Estimates, from a fitted model

compound | ML-estimated total thermal conductivity [W/mK]
KY(SeO3)Cl2 1.45
Cs2NaFeH8F6 0.86
Er2Ga4O12Sr3 2.80
LaCe4Y3Au2S15 0.99
NaCdAgI4 0.360
Ge2NaSe2Te4Y 0.59
Sc0.46Yb1.54Si2O7 3.87
ClGaNi3O4 6.1